crystal & theory & remark & εs \\
\hline
amorphous W32Te25S43 & ML-r2SCAN meta-GGA & a learned potential made the glass & 15.1 \\